# A fitted model's guesses for real and hypothetical materials (not calculations)

At the ML-r2SCAN+rVV10 level, KCo2Se2 (I4/mmm, No. 139) shows a largest atomic moment of 2.05 μB.